Surrogate-model predictions for materials that may not exist (not calculations):

- YCrSiRu (Pnma): ML-DFT (r2SCAN) solar absorptance at zero transmittance 47.0 %